Estimates, from a fitted model

compound | ML-estimated band gap energy [eV]
Ba₂PWO₆, 1.81
NaYSe₂, 3.23
K₂SrGa₄SnS₁₀, 3.03
BaYAgS3, 2.61
La₅Ba₆O₄Se₇, 2.17
Te₅Y₃, 0.82
In₁.₇Sn₀.₃O₃.₀₅₇, 3.49
CrSbS₄, 1.01
Hg₇.₅As₃.₆P₀.₄Cl₆, 1.86
AlAs₀.₂₅Sb₀.₇₅, 1.58
orthorhombic Ba₂CrO₅ (Pna2₁), 1.97
Mg₃Ta₆Ga₄O₂₄, 4.54
BrF₀.₄H₀.₆Pb, 2.33
Cr₂Si₀.₉Ge₀.₁O₄, 3.18
K₃Ga₃Si₇S₂₀, 3.72
Zr₀.₄Sb₀.₆S₃, 1.79
ClCuWO, 2.01
Zr0.85Te0.15O2, 4.37
K₂PdS₂, 1.72
Rb₂Zn₆S₇, 3.50
BaZn3Zr4O12, 4.55
Ca₂Si₄O₉F₂, 8.03
V₂Mg₀.₁₈Ni₂.₈₂O₈, 2.30
Sc₂PtO₄, 2.15
tetragonal Ba₂ZnNi₂Se₂O₂ (I4/mmm), 0.99
Y2ScTaO7, 4.43
Mg₃I₂O₂, 5.04
Sc1.6K0.4Te3, 0.49
DyScS₃, 2.07
K₃GdAs₂Se₈, 1.64
ZnAg2(AsSe3)2, 1.58
Mg₂TeRuO₇, 1.63